Machine-learning estimates, not calculations

| Crystal | Space group | Case | Functional | Remark | Result |
|---|---|---|---|---|---|
| α-GaN | - | Cu occupying one Ga site with S on the N sublattice as its nearest neighbour | surrogate HSE06 | shallow levels aren't counted | 0/-1 level relative to the VBM 1.22 eV |
| theta-Al2O3 | - | Zn occupying one Al site and Re at a site normally held by Al on neighbouring sites | ML-estimated HSE06 | shallow levels aren't counted | ε(+2/+1) above the valence band maximum 0.02 eV |
| wurtzite ZnO | P63mc | Ni at an interstitial site and interstitial N on neighbouring sites | estimated HSE06 | - | binding energy (attraction positive) for N_i(-1) + Ni_i(+1) → N_i–Ni_i(0) 1.27 eV |
| rutile SnO2 | - | complex of C at a Sn site and a Cl_O substitution | ML-estimated HSE06 | - | energy gain upon C_Sn(+1) + Cl_O(+1) → C_Sn–Cl_O(+2) 1.13 eV |
| ZnTe | F-43m | Se migration by the interstitial mechanism, zinc-blende, charge 0 | estimated r2SCAN | - | kinetic barrier to long-range diffusion 0.66 eV |
| bulk 2H-WSe2 | - | P replacing a Se atom beside Ca at a W site | ML-predicted HSE06 | shallow levels aren't counted | energy of the -2/-3 transition above the valence band top 1.29 eV |
| β-Ga2O3 | - | O interstitial beside Nb substituting for Ga | ML-HSE06 | - | binding energy of the pair in charge state 0 2.4 eV |
| cubic AlAs | - | Cl_As-Li_Al pair | ML-HSE06 | - | association energy for Cl_As(+2) + Li_Al(-1) → Cl_As–Li_Al(+1) 1.72 eV |
| InGaZnO4 | P2/m | empty Ga lattice site directly beside P on the Zn sublattice, an ordered alloy | estimated HSE06 | shallow levels aren't counted | ε(+3/+2) referenced to the valence band edge 0.44 eV |
| CuAu-I ordered InGaAs2 | P-4m2 | nearest-neighbor pair of a Cl_i interstitial and silicon replacing an indium atom, an ordered alloy | estimated HSE06 | - | neutral binding energy 0.88 eV |
| 2H-WS2 | P63/mmc | S monovacancy immediately neighbouring Re occupying one W site | ML-estimated HSE06 | shallow levels aren't counted | ε(+1/0) referenced to the valence band edge 0.22 eV |
| Hf0.5Zr0.5O2 in hafnia's polar orthorhombic form, with Hf and Zr in alternate (001) planes | - | In on Hf's site next to Ta on Hf's site | surrogate HSE06 | shallow levels aren't counted | position of the -1/-2 level above the VBM 5.22 eV |
| Si2N2O | Cmc21 | substitutional Y on the Si site and the V_Si defect on neighbouring sites | estimated HSE06 | - | pair binding energy (Y_Si(-1) + v_Si(-3) → Y_Si–v_Si(-4)) -0.49 eV |
| monoclinic HfO2 | P21/c | 1NN complex of O occupying one Hf site with substitutional Lu on the Hf site | ML-predicted HSE06 | shallow levels aren't counted | -2/-3 charge-state transition energy above the VBM 3.6 eV |
| 3C-SiC | F-43m | vacancy on the Si sublattice immediately neighbouring one Sn atom in place of a host Si atom | surrogate HSE06 | - | binding energy associated with Sn_Si(0) + v_Si(0) → Sn_Si–v_Si(0) 0.21 eV |
| zinc-blende ZnSe | - | As at a site normally held by Se and Y on the Zn sublattice side by side | ML-estimated HSE06 | - | binding energy in the neutral charge state 2.54 eV |